Estimates for ideal, clean interfaces

Re(0001) on ThO2(110) (fluorite structure) / surrogate r²SCAN+rVV10 (remark: this method failed a lab check: a work of adhesion's change between two substrates) / W$_{sep}$: 1.29 J/m²
TiO(20$\bar{1}$) (C2/m) on TaN(11$\bar{2}$0) (P$\bar{6}$2m) / surrogate r²SCAN+rVV10 / W$_{sep}$: 4.07 J/m²
ThIr$_5$(10$\bar{1}$0) (P6/mmm) on BaTe$_3$(100) (P$\bar{4}$2$_1$m) / surrogate r²SCAN+rVV10 (remark: this method failed a lab check: work of separation) / W$_{sep}$: 2.78 J/m²
I41/amd YSi2(001) on P4/nmm LaOF(001) / surrogate r²SCAN+rVV10 (remark: this method failed a lab check: work of separation) / W$_{sep}$: 1.2 J/m²
SrNb$_4$O$_6$(001) (P4/mmm) on KDyS$_2$(0001) (R$\bar{3}$m) / surrogate r²SCAN+rVV10 (remark: this method failed a lab check: work of separation) / W$_{sep}$: 0.48 J/m²
I4/mmm TiH2(112) on I4/mmm TiAl3(112) / surrogate r²SCAN+rVV10 / W$_{sep}$: 2.38 J/m²
Cu$_6$Sn$_5$(110) (C2/c) on YCo$_5$(0001) (P6/mmm) / surrogate r²SCAN+rVV10 / W$_{sep}$: 3.19 J/m²
FeSn(0001) (P6/mmm) on LaPt$_2$(111) (Fd$\bar{3}$m) / surrogate r²SCAN+rVV10 / W$_{sep}$: 3.06 J/m²
InF$_3$(10$\bar{1}$4) (R$\bar{3}$c) on K$_2$S(110) (Fm$\bar{3}$m) / surrogate r²SCAN+rVV10 / W$_{sep}$: 1.6 J/m²
Ca(111) on a TaN-terminated TaN(0001) (ε-TaN structure) substrate / surrogate r²SCAN+rVV10 (remark: this method has passed no lab check, and failed one on pairs that react) / W$_{sep}$: 3.31 J/m²
YGe$_3$(010) (Cmcm) on CsPbCl$_3$(100) (Pm$\bar{3}$m) / surrogate r²SCAN+rVV10 (remark: this method failed a lab check: work of separation) / W$_{sep}$: 1.2 J/m²
BaTiO$_3$(110) (P4mm) on InP(100) (F$\bar{4}$3m) / surrogate r²SCAN+rVV10 / W$_{sep}$: 0.8 J/m²
Bi$_2$Ru$_2$O$_7$(100) (Fd$\bar{3}$m) on TiSi(110) (Pnma) / surrogate r²SCAN+rVV10 / W$_{sep}$: 2.46 J/m²
CaSe(100) (Fm$\bar{3}$m) on Si$_3$N$_4$(10$\bar{1}$0) (P6$_3$/m) / surrogate r²SCAN+rVV10 / W$_{sep}$: 1.23 J/m²
YCo$_5$(0001) (P6/mmm) on ThP(100) (Fm$\bar{3}$m) / surrogate r²SCAN+rVV10 / W$_{sep}$: 3.16 J/m²
Be(0001) (P6$_3$/mmc) on Au(111) (Fm$\bar{3}$m) / surrogate r²SCAN+rVV10 / W$_{sep}$: 2.64 J/m²